Machine-learning estimates, not calculations

| Compound | Functional | Work per unit area to separate the interface into two free surfaces [J m-2] |
|---|---|---|
| PtIn<sub>2</sub>(111) [Fm-3m] on pentavanadium trisilicide (101) [I4/mcm] | estimated r2SCAN+rVV10 | 2.5 |